Values estimated by a neural network for real and hypothetical materials (not simulated directly):

formula & theory & remark & ideal work of separation [J/m2] \\
\hline
CuZn(110)/rock salt-type NaCl(001) stack & ML-r2SCAN+rVV10 & this method failed a lab check & 0.29 \\
Ag(001)/Ti-terminated aluminium diboride-type TiB2(0001) stack & ML-r2SCAN+rVV10 & this method failed a lab check & 3.33 \\
AgMg(110)/fluorite-type CeO2(111) stack & ML-r2SCAN+rVV10 & this method failed a lab check & 1.45 \\
Zr(0001)/berlinite-type GaPO4(01−12) stack & ML-r2SCAN+rVV10 & this method failed a lab check & 2.84 \\
Co(0001) on SiO2(100) (rutile structure) & ML-r2SCAN+rVV10 & this method failed a lab check & 0.48 \\
Pb(111)/scheelite-type PbWO4(001) stack & ML-r2SCAN+rVV10 & this method failed a lab check & 0.35 \\
Co(0001)/zabuyelite-type Li2CO3(001) stack & ML-r2SCAN+rVV10 & this method failed a lab check & 0.42 \\
Pt(111)/rhombohedral oxyfluoride-type YOF(0001) stack & ML-r2SCAN+rVV10 & this method failed a lab check & 0.54 \\
Cu(111)/lithium niobate-type LiNbO3(11−20) stack & ML-r2SCAN+rVV10 & this method failed a lab check & 0.87 \\
Pt(001)/rock salt-type KBr(001) stack & ML-r2SCAN+rVV10 & this method failed a lab check & 0.63 \\
Fe(110)/caesium chloride-type RuSi(110) stack & ML-r2SCAN+rVV10 & this method failed a lab check & 4.38 \\
Zr(0001)/Al-terminated γ-LiAlO2-type LiAlO2(101) stack & ML-r2SCAN+rVV10 & this method failed a lab check & 2.42 \\
Pb(111)/SiO2(0001) (quartz type) stack & ML-r2SCAN+rVV10 & this method failed a lab check & 0.23 \\
Sn(100)/anti-rutile-type Ti2N(101) stack & ML-r2SCAN+rVV10 & this method failed a lab check & 2.40 \\
Sb(0001)/calcium hexaboride-type YB6(111) stack & ML-r2SCAN+rVV10 & this method failed a lab check & 0.52 \\
Mo(110) on SnO2-ended BaSnO3(001) (cubic perovskite structure) & ML-r2SCAN+rVV10 & this method failed a lab check & 2.76 \\